Estimated by a model fitted to DFT

Calculations on the As_Si-Se_Si complex in 3C-SiC (F-43m) with ML-HSE06 yield an E_bind for (As_Si-Se_Si)^3+ from As_Si^+ + Se_Si^2+ (> 0 is attractive) of -0.96 eV. With ML-estimated HSE06, we obtain for the Be_Hf-Mg_Hf complex in monoclinic HfO2 (P21/c) an E_bind for n-type limit, E_F = E_c (> 0 is attractive) of -0.53 eV.